{"formula": "GeS4Sr3", "sg": "Pmm2, No. 25", "xc": "ML-r2SCAN meta-GGA", "static k value": 28}
{"formula": "Li5Nb5O18W", "sg": "P3, No. 143", "xc": "ML-r2SCAN meta-GGA", "static k value": 36}
{"formula": "AsCdSe", "sg": "C2/m, No. 12", "xc": "ML-r2SCAN and r2SCAN+rVV10", "static k value": 14}
{"formula": "Tb2Be3Si3Ni2Bi2N6", "sg": "P-1", "xc": "ML-r2SCAN meta-GGA", "static k value": 20}
{"formula": "Cd2In4Ga2Se7S4", "sg": "F-43m", "xc": "ML-r2SCAN and PBEsol+U", "static k value": 14}
{"formula": "Ge5Se4Te", "sg": "Pm, No. 6", "xc": "ML-r2SCAN meta-GGA", "static k value": 58}
{"formula": "K4Re2O9", "sg": "P1", "xc": "ML-r2SCAN meta-GGA", "static k value": 6.5}
{"formula": "S2SrZn", "sg": "C2/c, No. 15", "xc": "ML-r2SCAN and r2SCAN+rVV10", "static k value": 12}
{"formula": "Na5S5Sb", "sg": "C2/m, No. 12", "xc": "ML-r2SCANh", "static k value": 12}
{"formula": "CaNiO2", "sg": "R-3m, No. 166", "xc": "ML-r2SCAN+U and HSE06", "static k value": 13}
{"formula": "CaGaO4Y", "sg": "Pnma, No. 62", "xc": "ML-r2SCAN meta-GGA", "static k value": 10}
{"formula": "Cu4Ca2O9", "sg": "P-3c1", "xc": "ML-r2SCAN+U and HSE06", "static k value": 20}